Zr5Li4Cu intermetallic [P-42_1m, tetragonal] was studied in ML-r2SCAN, where its log moment slope with log volume equals 2.47. CMo(LaO3)2 [C2/c] was studied in ML-r2SCAN, where its log moment slope with log volume equals 0.20. Within ML-r2SCAN, Ti5Mn4Cr2Mo5 intermetallic [Fmmm, orthorhombic] is found to have a log moment slope with log volume of 3.01. Within ML-r2SCAN+U, Mn2InTaO6 [R3] is found to have a log moment slope with log volume of 0.09. Within ML-r2SCAN, ScWCrRu intermetallic [Cmcm, orthorhombic] is found to have a log moment slope with log volume of 3.87. Within ML-r2SCAN, the titanium iron gallium antimonide Ti3FeGa3Sb2 [P-62m, hexagonal] is found to have a log moment slope with log volume of 4.46. the barium manganese oxide BaMn2O4 [P2_1/c, monoclinic] was studied in ML-r2SCAN+U, where its log moment slope with log volume equals 0.21. the lanthanum iron sulfide La6FeS2 [P-62m, hexagonal] was studied in ML-r2SCAN+rVV10, where its log moment slope with log volume equals 1.69.